- melt-quenched amorphous SbTeSe (atomic ratio Sb:Te:Se = 3:71:26): ML-r2SCAN with HSE06's shift (remark: a learned potential made the glass; this method failed a lab check) estimated Tauc gap 0.6 eV
- melt-quenched amorphous Hf<sub>20.9</sub>Zr<sub>7.5</sub>La<sub>5.8</sub>O<sub>65.7</sub>: ML-r2SCAN with HSE06's shift (remark: a learned potential made the glass; this method failed a lab check) estimated Tauc gap 5.3 eV
- melt-quenched amorphous GeSiS (atomic ratio Ge:Si:S = 56:15:29): ML-r2SCAN with HSE06's shift (remark: a learned potential made the glass; this method failed a lab check) estimated Tauc gap 0.8 eV
- melt-quenched amorphous Ga<sub>15.7</sub>Zr<sub>12.2</sub>Ta<sub>7</sub>O<sub>65.2</sub>: ML-r2SCAN with HSE06's shift (remark: a learned potential made the glass; this method failed a lab check) estimated Tauc gap 4.9 eV